Compound & Method & Remark & Result \\
\hline
4H-SiC channel with a Tb$_{0.7}$Sr$_{0.3}$O$_{0.98}$N$_{0.25}$ dielectric & ML-r²SCAN with hybrid band edges & a learned potential made the glass; this method failed a lab check; 4f levels left out & ΔE$_{c}$ (Tb$_{0.7}$Sr$_{0.3}$O$_{0.98}$N$_{0.25}$ relative to 4H-SiC) -0.34 eV \\
Si channel with a Ge$_{0.9}$Sr$_{0.1}$O$_{1.9}$ dielectric & ML-r²SCAN with hybrid band edges & a learned potential made the glass; this method failed a lab check & ΔE$_{c}$ (Ge$_{0.9}$Sr$_{0.1}$O$_{1.9}$ relative to Si) 0.52 eV \\
amorphous Ge0.8Al0.2O1.9 on monolayer WS2 & ML-r²SCAN with hybrid band edges & a learned potential made the glass; this method failed a lab check & ΔE$_{c}$ (Ge$_{0.8}$Al$_{0.2}$O$_{1.9}$ relative to WS$_{2}$) 0.46 eV \\
SiGe$_{3}$ channel with a Mg$_{0.7}$Al$_{0.3}$O$_{1.15}$ dielectric & ML-r²SCAN with hybrid band edges & a learned potential made the glass; this method failed a lab check & ΔE$_{c}$ (Mg$_{0.7}$Al$_{0.3}$O$_{1.15}$ relative to SiGe$_{3}$) 2.20 eV \\
GaAs channel with a Zr$_{0.6}$Y$_{0.4}$O$_{1.8}$ dielectric & ML-r²SCAN with hybrid band edges & a learned potential made the glass; this method failed a lab check & ΔE$_{c}$ (Zr$_{0.6}$Y$_{0.4}$O$_{1.8}$ relative to GaAs) 1.71 eV \\
MoS$_{2}$ monolayer channel with a TiO$_{1.45}$N$_{0.36}$ dielectric & ML-r²SCAN with hybrid band edges & a learned potential made the glass; this method failed a lab check & ΔE$_{c}$ (Ti$_{1}$O$_{1.45}$N$_{0.36}$ relative to MoS$_{2}$) 0.32 eV \\
GaN channel with a Zr$_{0.6}$Al$_{0.4}$O$_{1.8}$ dielectric & ML-r²SCAN with hybrid band edges & a learned potential made the glass; this method failed a lab check & ΔE$_{c}$ (Zr$_{0.6}$Al$_{0.4}$O$_{1.8}$ relative to GaN) 1.79 eV \\
MoTe$_{2}$ monolayer channel with a U$_{0.7}$Ca$_{0.3}$O$_{1.59}$N$_{0.18}$ dielectric & ML-r²SCAN with hybrid band edges & a learned potential made the glass; this method failed a lab check & ΔE$_{c}$ (U$_{0.7}$Ca$_{0.3}$O$_{1.59}$N$_{0.18}$ relative to MoTe$_{2}$) 1.35 eV \\